Output of a DFT surrogate (not calculations)

Crystal	Symmetry	Theory	E-modulus [GPa]
triclinic Sr3GaCrO6	P1	ML-r²SCAN+U	164
orthorhombic In7Cu2Si8Ge2Sb2O16	Fmm2	ML-r²SCAN+rVV10	72
rhombohedral AgLaTe2	R3m	ML-r²SCAN+rVV10	32.3
Rh3Mg5	R-3m	ML-r2SCAN	122